A fitted model's guesses for possibly hypothetical materials

formula & symmetry & theory & result \\
\hline
BaSr2Te3 & P21/m & ML-HSE06, on the structure from r²SCAN+rVV10 & ε$_∞$ (HSE06) 5.35 \\
tetragonal Ba$_2$Sr$_2$Sb$_2$S & I4/mmm & ML-r²SCAN and r²SCAN+rVV10 & optical permittivity ε$_{opt}$ 8.0 \\
orthorhombic Tl$_5$Nb$_2$Se$_4$Br$_9$ & Immm & ML-HSE06 & optical permittivity ε$_{opt}$ 5.33 \\
monoclinic La$_2$YScI$_4$O$_4$ & C2 & ML-r²SCAN & clamped-ion permittivity ε$_∞$ computed with the r2SCAN functional 4.56 \\
hexagonal barium orthothiosilicate & P6$_3$22 & ML-r²SCAN & optical permittivity ε$_{opt}$ 4.42 \\
triclinic Ga$_6$SnO$_{10}$F$_2$ & P$\bar{1}$ & ML-HSE06 & optical permittivity ε$_{opt}$ 3.31 \\
monoclinic RbInGaAgI$_8$ & P2$_1$/c & ML-r²SCAN & optical permittivity ε$_{opt}$ 4.03 \\
LiCrAsO4·H2O & Pna21 & ML-r²SCANh & optical permittivity ε$_{opt}$ 2.90 \\
orthorhombic Sr$_2$SBr$_2$ & Ibam & ML-HSE06 & optical permittivity ε$_{opt}$ 3.39 \\
Er(HSO$_4$)$_3$-II & - & ML-r²SCAN & optical permittivity ε$_{opt}$ 2.51 \\
trigonal Fr$_2$GeF$_6$ & P$\bar{3}$m1 & ML-r²SCAN and HSE06 & optical permittivity ε$_{opt}$ 2.21 \\
WMo7O24 & R3 & ML-r²SCAN+U and HSE06 & optical permittivity ε$_{opt}$ 4.88 \\
cubic SrMgFeH$_4$ & P2$_1$3 & ML-r²SCAN & optical permittivity ε$_{opt}$ 6.05 \\
CuGeAsS & R3m & ML-HSE06 & optical permittivity ε$_{opt}$ 11.1 \\
rhombohedral InAl$_2$(PO$_4$)$_3$ & R$\bar{3}$c & ML-r²SCAN & optical permittivity ε$_{opt}$ 2.70 \\
orthorhombic TeSe & P2$_1$2$_1$2$_1$ & ML-HSE06 & optical permittivity ε$_{opt}$ 10.5 \\
hexagonal ordered Sr$_{0.25}$Ca$_{0.75}$O & P$\bar{6}$2c & ML-r²SCAN & clamped-ion permittivity ε$_∞$ computed with the r2SCAN functional 3.53 \\
monoclinic HgSi$_3$O$_7$ & Cc & ML-HSE06 & optical permittivity ε$_{opt}$ 2.65 \\
orthorhombic Na$_2$Sr$_2$HfGeTeO$_6$ & Cmc2$_1$ & ML-r²SCAN & optical permittivity ε$_{opt}$ 3.83 \\
triclinic Fr$_2$Hg$_3$Sn$_2$S$_8$ & P$\bar{1}$ & ML-HSE06 & optical permittivity ε$_{opt}$ 4.79 \\
monoclinic Li$_3$TiV$_2$O$_6$ & C2/m & ML-HSE06 & optical permittivity ε$_{opt}$ 6.17 \\
Ra6PdO8 & I-42m & ML-r²SCAN & optical permittivity ε$_{opt}$ 4.92 \\
monoclinic ScGaTe$_2$Se & C2/m & ML-r²SCAN and r²SCAN+rVV10 & optical permittivity ε$_{opt}$ 8.8 \\
tetragonal MgAlZnBiSe$_5$ & I$\bar{4}$ & ML-HSE06 & optical permittivity ε$_{opt}$ 6.79 \\
triclinic CuY$_3$Se$_5$ & P1 & ML-HSE06 & optical permittivity ε$_{opt}$ 7.04 \\
monoclinic FeBiO$_4$ & C2/c & ML-HSE06 & optical permittivity ε$_{opt}$ 6.05 \\
Li2CaHfF8 & I-4 & ML-HSE06 & optical permittivity ε$_{opt}$ 2.16 \\
orthorhombic KCrAgO$_4$ & Ibam & ML-r²SCAN & clamped-ion permittivity ε$_∞$ computed with the r2SCAN functional 3.91 \\
orthorhombic CsCa$_2$Cl$_5$ & Cmmm & ML-HSE06 & optical permittivity ε$_{opt}$ 2.61 \\
Rb2PbCl6 & Fm-3m & ML-HSE06 & optical permittivity ε$_{opt}$ 3.01 \\
rhombohedral Gd$_2$H$_4$Se & R$\bar{3}$m & ML-HSEsol & optical permittivity ε$_{opt}$ 7.00 \\
triclinic Na$_3$Zr$_3$NiSb$_3$O$_{15}$ & P1 & ML-PBEsol+U & optical permittivity ε$_{opt}$ 4.48 \\